Predictions of a model fitted to DFT for real and hypothetical materials (not calculations).

According to ML-HSE, monoclinic MgCd₅O₆ (magnesium cadmium oxide) (C2/m) has a refr. index of 2.16. At the ML-r2SCAN+U and HSE06 level, Sr2CrVO6 (P3m1) shows a refr. index of 2.44. According to ML-HSE, monoclinic NpNa₂O₂Cl₄ (C2/m) has a refr. index of 1.653. At the ML-r2SCAN and r2SCAN+rVV10 level, orthorhombic ordered Zn₀.₂₅Cd₀.₇₅Te (Cmc2₁) shows a refr. index of 2.74. According to ML-HSE06, of the electrons alone, at long wavelengths, monoclinic BaTeNF₅ (Cm) has a refr. index of 1.539. According to ML-HSE, rhombohedral CoTcF₆ (cobalt technetium fluoride) (R-3) has a refr. index of 1.599. At the ML-HSE level, BaMg8Be3Te12 (P3m1) shows a refr. index of 2.36. At the ML-HSE level, triclinic ordered BeHgTe₀.₈Se₀.₄S₀.₈ (P-1) shows a refr. index of 2.79. At the ML-HSE level, tetragonal ZnInAlSe₄ (zinc indium aluminum selenide) (I-4) shows a refr. index of 2.46. According to ML-r2SCANh, of the electrons alone, at long wavelengths, orthorhombic BaMnSc₂S₅ (barium manganese scandium sulfide) (Cmc2₁) has a refr. index of 2.48. According to ML-r2SCAN+U+rVV10 and HSE06, KZrFe3I8Cl3 (P-1) has a refr. index of 1.99. According to ML-HSE, tetragonal Cu₂Y₂O₂TeS (P4mm) has a refr. index of 2.60. At the ML-HSE level, monoclinic Hg₃Ta₂Cs₃C₅O₁₁F₁₇ (P2₁/m) shows a refr. index of 1.526. At the ML-HSE level, rhombohedral yttrium oxyfluoride (R-3m) shows a refr. index of 1.76. At the ML-HSE level, rhombohedral Sn₃Ti₂HfCa₃O₁₅ (R-3) shows a refr. index of 1.99. At the ML-r2SCAN and r2SCAN+rVV10 level, monoclinic La₂KO₃F (P2₁/m) shows a refr. index of 1.82.